## amorphous 78.1HfO2-15SrO-7Al2O3 (mol%)
ML-r2SCAN+rVV10 results
remark: a learned potential made the glass
Young's modulus: 129 GPa

## amorphous 51.5La2O3-37.9ZrO2-10.6SiO2 (mol%)
ML-r2SCAN+rVV10 results
remark: a learned potential made the glass
Young's modulus: 90 GPa

## a-Ga47Ge10Se43
ML-r2SCAN+rVV10 results
remark: a learned potential made the glass
Young's modulus: 55 GPa

## amorphous C55Hf45 oxide
ML-r2SCAN+rVV10 results
remark: a learned potential made the glass
Young's modulus: 74 GPa

## amorphous 48.4Ta2O5-27.4TeO2-12.9Ga2O3-11.3SiO2 (mol%)
ML-r2SCAN+rVV10 results
remark: a learned potential made the glass
Young's modulus: 78 GPa

## a-Ge19Se70Te11
ML-r2SCAN+rVV10 results
remark: a learned potential made the glass
Young's modulus: 13.8 GPa

## amorphous Fe62Ti19B11Si8 alloy
ML-r2SCAN results
remark: a learned potential made the glass; the modulus is about 15% above a fully relaxed glass's
Young's modulus: 148 GPa

## amorphous Zr55Al24Hf21 oxide
ML-r2SCAN+rVV10 results
remark: a learned potential made the glass
Young's modulus: 145 GPa

## a-Y13S32Se55
ML-r2SCAN+rVV10 results
remark: a learned potential made the glass
Young's modulus: 16.9 GPa

## amorphous 51GeO2-44.8SiO2-4.2B2O3 (mol%)
ML-r2SCAN+rVV10 results
remark: a learned potential made the glass
Young's modulus: 50.9 GPa

## amorphous 63.5SiO2-32.3GeO2-4.2In2O3 (mol%)
ML-r2SCAN+rVV10 results
remark: a learned potential made the glass
Young's modulus: 59 GPa

## a-Lu59N41 (2.488 g/cc)
ML-r2SCAN+rVV10 results
remark: a learned potential made the glass
Young's modulus: 126 GPa